Rough figures, taken from calculations and perturbed at random

| Compound | Symmetry | Case | Method | Remark | Result |
|---|---|---|---|---|---|
| β-Ga2O3 | C2/m | nearest-neighbour pair of the Al-on-Ga substitution and the Ga_i defect | approximate HSE06 | - | thermodynamic charge transition level (+3/+1) from the valence band 3.32 eV |
| monoclinic ZrO2 | - | Ge_Zr-La_Zr pair | approximate HSE06 | - | thermodynamic 0/-1 level above the valence band 1.56 eV |
| polar orthorhombic HfO2 | - | Si_Hf-V_O complex | approximate HSE06 | - | -1/-2 ionization level above the VBM 4.68 eV |
| α-Al2O3 | - | substitutional Mg on the Al site directly beside the Si_Al substitutional defect | approximate HSE06 | - | transition level above valence band (+1/0) 0.29 eV |
| bulk hexagonal BN | - | boron vacancy paired with the nitrogen vacancy | approximate HSE06 | the host may rearrange around v_B–v_N(+1) | transition level above valence band (+1/0) 0.72 eV |
| 2H-AlN | - | Hf at a site normally held by Al paired with a single B atom replacing Al at nearest-neighbour distance | approximate HSE06 | - | ε(0/-1) − E_V 5.02 eV |
| zinc-blende SiGe | - | vacancy on the Si site next to an O interstitial, an ordered alloy | approximate HSE06 | v_Si–O_i(0) can rearrange into a lower defect; at or just beyond a band edge in HSE06 | thermodynamic +1/0 level above the valence band -0.2 eV |
| C | Fd-3m | As_C-O_C complex | approximate HSE06 | As_C–O_C(0) has rearranged away from the named sites | thermodynamic +1/0 level above the valence band 1.98 eV |
| β-Si3N4 | - | V_N-V_Si complex | approximate HSE06 | - | transition level above valence band (+2/+1) 0.05 eV |
| wurtzite GaN | - | nearest-neighbor pair of Li at a Ga site and As in place of one N atom | approximate HSE06 | As_N–Li_Ga can rearrange into a lower defect | ε(+1/0) above the valence band maximum 1.93 eV |
| 4H-SiC | P63mc | nearest-neighbor pair of a vacant Si site and Al substituting for Si | approximate HSE06 | Al_Si–v_Si(-1) can rearrange into a lower defect; Al_Si–v_Si can rearrange into a lower defect | transition level above valence band (-1/-2) 2.2 eV |
| zinc-blende GaAs | - | Zn on the Ga sublattice and As on the Ga sublattice on neighbouring sites | approximate HSE06 | - | ε(+1/0) above the valence band maximum 0.71 eV |
| anatase TiO2 | - | complex of the F-on-O substitution and N occupying one O site at nearest-neighbour separation | approximate HSE06 | F_O–N_O(+8) may not be converged; F_O–N_O(+6) has rearranged away from the named sites; F_O–N_O(+6) may not be converged | transition level above valence band (+8/+6) 0.88 eV |
| Hf0.5Zr0.5O2 in hafnia's polar orthorhombic form, with Hf and Zr in alternate (001) planes | - | extra H atom between lattice sites as a nearest neighbour of the Zr vacancy | approximate HSE06 | the host may rearrange around v_Zr–H_i(+1); the host may rearrange around v_Zr–H_i(0) | +1/0 level relative to the VBM 1.2 eV |
| bixbyite Y2O3 | - | Ca at a site normally held by Y in the first coordination shell of the N_O substitutional defect | approximate HSE06 | the host may rearrange around Ca_Y–N_O(+5); Ca_Y–N_O(+5) may not be converged | thermodynamic +5/+3 level above the valence band 0.62 eV |
| hexagonal La2O3 | P-3m1 | complex of fluorine on the oxygen site and an extra, interstitial oxygen atom | approximate HSE06 | the host may rearrange around F_O–O_i(+2); the host may rearrange around F_O–O_i(+1) | transition level above valence band (+2/+1) 0.33 eV |